Rough figures, taken from calculations and perturbed at random

Crystal & Symmetry & Case & Method & Remark & Result \\
\hline
CuAu-I ordered InGaAs2 & P-4m2 & Te on As's site next to a vacancy of In, an ordered alloy & approximate HSE06 & v_In can rearrange into a lower defect & binding energy (positive if they attract) (Fermi level at mid-gap) 1.16 eV \\
cubic BN & - & vacancy on the N site beside C in place of one B atom & approximate HSE06 & C_B–v_N can rearrange into a lower defect; v_N can rearrange into a lower defect & complex binding energy, C_B(+1) + v_N(-1) → C_B–v_N(0) 3.08 eV \\
alpha-GaN & - & C replacing a N atom beside a B atom occupying a Ga site & approximate HSE06 & B_Ga–C_N(+3) has rearranged away from the named sites; the host may rearrange around C_N(+3) & stabilization energy of the pair in B_Ga(0) + C_N(+3) → B_Ga–C_N(+3) 2.05 eV \\
4H-SiC & P63mc & substitutional C on the Si site paired with one F atom in place of a host C atom at nearest-neighbour distance & approximate HSE06 & - & reaction energy gain for C_Si(0) + F_C(0) → C_Si–F_C(0) 2.21 eV \\
monoclinic HfO2 & P21/c & C-on-O substitution next to Ba substituting for Hf & approximate HSE06 & the host may rearrange around Ba_Hf(0) & binding energy, neutral complex from neutral partners 4.79 eV \\
β-Si3N4 & - & C on Si's site next to a vacancy of Si & approximate HSE06 & some electrons of C_Si–v_Si(-6) may be the host's own; C_Si–v_Si(-6) may not be converged; C_Si–v_Si can rearrange into a lower defect; C_Si(-4) can rearrange into a lower defect; some electrons of C_Si(-4) may be the host's own; C_Si(-4) may not be converged; v_Si(-4) may not be converged; v_Si can rearrange into a lower defect & equilibrium binding energy at the conduction band's bottom -1.64 eV \\
HfZrO4 & Pc & N_O-Sc_Hf complex, an ordered alloy & approximate HSE06 & - & binding energy associated with N_O(+2) + Sc_Hf(-1) → N_O–Sc_Hf(+1) 0.74 eV \\
alpha-Al2O3 & - & 1NN complex of a single Ca atom replacing Al with interstitial H & approximate HSE06 & - & binding energy with pair and constituents neutral 6.01 eV \\